# Properties predicted by machine learning for real and hypothetical materials (not calculations)

[ML-r²SCAN with HSE06's shift] amorphous Ba62Al38 oxide (remark: a learned potential made the glass; this method failed a lab check): predicted Tauc-plot optical bandgap = 4.49 eV
[ML-r²SCAN with HSE06's shift] glassy Zr0.86Ge0.14Ox (remark: a learned potential made the glass; this method failed a lab check): predicted Tauc-plot optical bandgap = 5.11 eV
[ML-r²SCAN with HSE06's shift] glassy Zr0.56Ge0.28Lu0.16O1.92 (remark: a learned potential made the glass; this method failed a lab check): predicted Tauc-plot optical bandgap = 5.17 eV
[ML-r²SCAN with HSE06's shift] glassy Hf0.65Al0.27Ti0.08O1.86 (remark: a learned potential made the glass; this method failed a lab check): predicted Tauc-plot optical bandgap = 4.39 eV
[ML-r²SCAN with HSE06's shift] glassy Ge0.44La0.21Te0.21Si0.14O1.9 (remark: a learned potential made the glass; this method failed a lab check): predicted Tauc-plot optical bandgap = 4.49 eV
[ML-r²SCAN with HSE06's shift] amorphous Ti54Au30Zr16 oxide (remark: a learned potential made the glass; this method failed a lab check): predicted Tauc-plot optical bandgap = 3.65 eV
[ML-r²SCAN with HSE06's shift] amorphous Sn77W13In10 oxide (remark: a learned potential made the glass; this method failed a lab check): predicted Tauc-plot optical bandgap = 2.95 eV
[ML-r²SCAN with HSE06's shift] glassy Sn0.69Ge0.16In0.15O1.93 (remark: a learned potential made the glass; this method failed a lab check): predicted Tauc-plot optical bandgap = 2.32 eV
[ML-r²SCAN with HSE06's shift] glassy B0.66Nb0.34O1.84 (remark: a learned potential made the glass; this method failed a lab check): predicted Tauc-plot optical bandgap = 4.54 eV
[ML-r²SCAN with HSE06's shift] glassy Te0.36Se0.28As0.26S0.1 (remark: a learned potential made the glass; this method failed a lab check): predicted Tauc-plot optical bandgap = 0.95 eV
[ML-r²SCAN with HSE06's shift] glassy Te0.39Ge0.37Se0.24 (remark: a learned potential made the glass; this method failed a lab check): predicted Tauc-plot optical bandgap = 0.67 eV
[ML-r²SCAN with HSE06's shift] amorphous Hf70Zr15Ta10Pb5 oxide (remark: a learned potential made the glass; this method failed a lab check): predicted Tauc-plot optical bandgap = 4.82 eV
[ML-r²SCAN with HSE06's shift] glassy S0.41Se0.31Ge0.17Te0.11 (remark: a learned potential made the glass; this method failed a lab check): predicted Tauc-plot optical bandgap = 1.58 eV
[ML-r²SCAN with HSE06's shift] glassy Si0.39B0.33Sc0.17Ge0.11O1.75 (remark: a learned potential made the glass; this method failed a lab check): predicted Tauc-plot optical bandgap = 6.21 eV
[ML-r²SCAN with HSE06's shift] glassy Si0.56Hf0.44O2 (remark: a learned potential made the glass; this method failed a lab check): predicted Tauc-plot optical bandgap = 6.07 eV
[ML-r²SCAN with HSE06's shift] amorphous Au50Pt50 oxide (remark: a learned potential made the glass; this method failed a lab check): predicted Tauc-plot optical bandgap = 3.13 eV
[ML-r²SCAN with HSE06's shift] glassy Si0.63B0.27Li0.1O1.72 (remark: a learned potential made the glass; this method failed a lab check): predicted Tauc-plot optical bandgap = 7.79 eV
[ML-r²SCAN with HSE06's shift] glassy Ta0.61Hf0.26Nb0.13O2.37 (remark: a learned potential made the glass; this method failed a lab check): predicted Tauc-plot optical bandgap = 4.53 eV
[ML-r²SCAN with HSE06's shift] glassy Y0.39Ti0.31Ta0.3O1.96 (remark: a learned potential made the glass; this method failed a lab check): predicted Tauc-plot optical bandgap = 4.45 eV
[ML-r²SCAN with HSE06's shift] glassy Y0.53Te0.35Ta0.12O1.79 (remark: a learned potential made the glass; this method failed a lab check): predicted Tauc-plot optical bandgap = 4.04 eV
[ML-r²SCAN with HSE06's shift] glassy Te0.64Ta0.26Zr0.1O2.13 (remark: a learned potential made the glass; this method failed a lab check): predicted Tauc-plot optical bandgap = 3.77 eV
[ML-r²SCAN with HSE06's shift] glassy Te0.79Mn0.21 (remark: a learned potential made the glass; this method failed a lab check): predicted Tauc-plot optical bandgap = 0.75 eV
[ML-r²SCAN with HSE06's shift] amorphous Al59Hf27Si14 oxide (remark: a learned potential made the glass; this method failed a lab check): predicted Tauc-plot optical bandgap = 5.97 eV
[ML-r²SCAN with HSE06's shift] amorphous Bi42Al41Li17 oxide (remark: a learned potential made the glass; this method failed a lab check): predicted Tauc-plot optical bandgap = 3.56 eV